Surrogate-model predictions

{"compound": "cubic TaC(100) deposited on tetragonal YSi2(001)", "method": "surrogate r2SCAN+rVV10", "work of separation [J/m²]": 1.43}
{"compound": "trigonal Ta2C(01-11) deposited on fcc Ni(111)", "method": "surrogate r2SCAN+rVV10", "work of separation [J/m²]": 4.29}
{"compound": "Na(110) bonded to LiCl(110)", "method": "surrogate r2SCAN+rVV10", "remark": "this method failed a lab check: a work of adhesion's change between two substrates", "work of separation [J/m²]": 0.3}
{"compound": "rhombohedral GeSb2Te4(0001) deposited on antiperovskite Sr3BiN(110)", "method": "surrogate r2SCAN+rVV10", "work of separation [J/m²]": 0.73}
{"compound": "orthorhombic InGaN2(010) [wurtzite (10-10)] deposited on trirutile ZnSb2O6(101)", "method": "surrogate r2SCAN+rVV10", "work of separation [J/m²]": 1.45}
{"compound": "cubic MgSe2(100) deposited on cubic Hg3S2Cl2(100)", "method": "surrogate r2SCAN+rVV10", "work of separation [J/m²]": 0.97}
{"compound": "cubic LaRh2(110) deposited on tetragonal BaSrTi2O6(100) [perovskite (110)]", "method": "surrogate r2SCAN+rVV10", "remark": "this method failed a lab check: work of separation", "work of separation [J/m²]": 1.87}
{"compound": "cubic TaN(100) deposited on tetragonal CuAu(001)", "method": "surrogate r2SCAN+rVV10", "work of separation [J/m²]": 2.28}
{"compound": "hexagonal TaSi2(10-10) deposited on cubic CuCl(110)", "method": "surrogate r2SCAN+rVV10", "remark": "this method failed a lab check: work of separation", "work of separation [J/m²]": 1.93}
{"compound": "C15 YPt2(111) deposited on L10 NbIr(110)", "method": "surrogate r2SCAN+rVV10", "work of separation [J/m²]": 4.19}
{"compound": "R-3m Bi2Te3(0001) on P21/m ZrSe3(001)", "method": "surrogate r2SCAN+rVV10", "work of separation [J/m²]": 0.29}
{"compound": "cubic TmAu(111) deposited on rhombohedral Y2C(10-14)", "method": "surrogate r2SCAN+rVV10", "work of separation [J/m²]": 2.04}
{"compound": "K(110) bonded to Ta-terminated tungsten carbide-structured TaN(10−11)", "method": "surrogate r2SCAN+rVV10", "remark": "this method has passed no lab check, and failed one on pairs that react", "work of separation [J/m²]": 0.95}
{"compound": "hexagonal MoC(10-10) deposited on orthorhombic PdGe(111)", "method": "surrogate r2SCAN+rVV10", "work of separation [J/m²]": 2.73}
{"compound": "hexagonal PtSn(10-11) deposited on trigonal SnSe2(0001)", "method": "surrogate r2SCAN+rVV10", "remark": "this method failed a lab check: work of separation", "work of separation [J/m²]": 1.09}
{"compound": "hexagonal Tc(10-11) deposited on monoclinic Nb2Se3(10-1)", "method": "surrogate r2SCAN+rVV10", "work of separation [J/m²]": 2.31}